formula; space group; method; reflectance (λ = 450 nm) [%]
Ti3Cu3Sn4BiAu4; Imma, no. 74; ML-r2SCAN meta-GGA; 55